Estimates for ideal, clean interfaces

Fd-3m YRh2(110) on Pbca ZnSb(100) was studied in surrogate r²SCAN+rVV10 (remark: this method failed a lab check: work of separation), where its work of separation equals 2.6 J/m².
Within surrogate r²SCAN+rVV10, an orthorhombic Pd7Se4(010)/monoclinic Ni5Ge3(110) junction is found to have a work of separation of 2.8 J/m².